Crystal	Space group	System	Method	Electron work function [eV]
Ba6Sb3O2	R32	(10-11) surface plane	ML-r²SCAN+rVV10	2.6
Ni4GaGeSi2	Pm	(001) surface plane	ML-r²SCAN+rVV10	4.5
intermetallic Mg6NiAu5	Cmmm	(010) surface plane	ML-r2SCAN	4.1
Fe2Cu7Pt17Rh10	Pmmn	(011) surface	ML-r2SCAN	5.1